Estimates for ideal, clean interfaces

crystal & method & remark & separation work [J/m2] \\
\hline
Fm-3m Au(110) on R-3m CaCN2(11-20) & surrogate r2SCAN+rVV10 & this method failed a lab check: work of separation & 0.8 \\
film of Pm-3m TmIn3(100) on Fm-3m HfO2(111) & surrogate r2SCAN+rVV10 & this method failed a lab check: work of separation & 1.2 \\
film of Pnnm CrB4(100) on Fm-3m Rh(111) & surrogate r2SCAN+rVV10 & - & 5.1 \\
P-43m Cu3VS4(110) on F-43m ScPdSb(110) & surrogate r2SCAN+rVV10 & - & 1.2 \\